Surrogate-model predictions for real and hypothetical materials:

We ran ML-r2SCAN with HSE06 band edges on Hf5Sn3 on AlGaN2(10-10) (remark: this method failed a lab check) and found that its n-SBH is 1.40 eV. We ran ML-r2SCAN+rVV10 with HSE06 band edges on the hexagonal MoC(101̄0)/hexagonal YSF(0001) contact, lattice match 4 (remark: this method failed a lab check) and found that its n-SBH is 1.69 eV. When amorphous Nd0.5Ga0.5O1.29N0.14 on Ge is calculated with ML-r2SCAN with hybrid band edges (remark: a learned potential made the glass; this method failed a lab check; 4f levels left out), the electron barrier height is 1.83 eV. When largely disordered La3Mn on amorphous Al2O3 is calculated with ML-r2SCAN (remark: a learned potential made the glass), the W_sep (unrelaxed) is 3.56 J m⁻².